{"compound": "tetragonal S2MnAu", "space_group": "#99", "method": "ML-DFT (r2SCAN)", "plasma frequency [eV]": 1.97}
{"compound": "trigonal intermetallic Mg2CuZnAl2", "space_group": "#156", "method": "ML-DFT (r2SCAN)", "plasma frequency [eV]": 6.42}
{"compound": "tetragonal intermetallic NaPdCu", "space_group": "#107", "method": "ML-DFT (r2SCAN)", "plasma frequency [eV]": 5.37}
{"compound": "HfTi2Ag4Te2Pd5", "space_group": "I4/mmm", "method": "ML-DFT (r2SCAN)", "plasma frequency [eV]": 2.80}